ML-r2SCAN+rVV10 gives Ga$_{20}$Cu$_{39}$Ag$_{13}$ (P1) a bulk modulus of 134 GPa. ML-r2SCAN+rVV10 predicts that In$_{2}$SnS$_{4}$ (Fd$\bar{3}$m) has a bulk modulus of 65 GPa. ML-DFT (PBEsol) gives Co$_{2}$Os$_{2}$O$_{7}$ (Fd$\bar{3}$m) a bulk modulus of 226 GPa. ML-DFT (r2SCAN) gives Mg$_{6}$Co$_{5}$Ni (Cmmm) a bulk modulus of 80 GPa. ML-DFT (r2SCAN) predicts that La$_{5}$Y$_{5}$Th$_{6}$Ge$_{12}$ (P1) has a bulk modulus of 71 GPa. ML-DFT (r2SCAN) gives Ga$_{3}$Ni$_{15}$TePt$_{2}$ (I$\bar{4}$) a bulk modulus of 196 GPa. ML-DFT (r2SCAN) predicts that In$_{3}$Nb$_{2}$MoB$_{4}$ (Amm2) has a bulk modulus of 132 GPa. ML-DFT (PBEsol) gives Y$_{3}$Ti$_{3}$Fe$_{3}$Sn$_{4}$H$_{4}$ (Cmcm) a bulk modulus of 108 GPa. ML-DFT (PBEsol) predicts that La6(NH2)2As5 (C2/m) has a bulk modulus of 50 GPa. ML-r2SCAN+rVV10 predicts that NaK$_{4}$Bi$_{4}$ (R$\bar{3}$) has a bulk modulus of 15 GPa. ML-DFT (PBEsol) predicts that Ba$_{6}$Sr$_{7}$ (R$\bar{3}$m) has a bulk modulus of 11 GPa. ML-DFT (r2SCAN) predicts that TiSnSi (Cmcm) has a bulk modulus of 102 GPa.